These calculated values have been blurred a little, so none is exact

approximate DFT-r2SCAN predicts that Ti migration by the interstitial mechanism in HfO2 [P21/c] (monoclinic, charge +4) has a migration barrier (along [1 0 1]) of 2.57 eV.